Surrogate-model predictions

Q: What does estimated HSE give for the Se_N-Sn_Si complex in β-Si3N4?
A: The E_bind (Se_N^- + Sn_Si^2- ⇌ (Se_N-Sn_Si)^3-, energy cost of separating the pair) is 0.06 eV.

Q: What does ML-estimated HSE give for a Ti-for-Si substitution adjacent to a vanadium-for-Si substitution in 4H-SiC [P6_3mc, no. 186]?
A: The E_bind (EF at the CBM, energy cost of separating the pair) is 0.06 eV.

Q: What does estimated HSE give for the Sn_Ti-Ni_i complex in anatase TiO2?
A: The E_bind (Sn_Ti^0 + Ni_i^2+ ⇌ (Sn_Ti-Ni_i)^2+, energy cost of separating the pair) is 0 eV.

Q: What does estimated HSE give for an In-for-Ga substitution adjacent to a vanadium interstitial defect in GaN?
A: The E_bind (neutral defects, energy cost of separating the pair) is 0.18 eV.